Estimated by a model fitted to DFT

ML-estimated r2SCAN+rVV10 predicts that ZnGeAs<sub>2</sub>(110) on top of RbCl(110) has a work of separation of 0.28 J/m².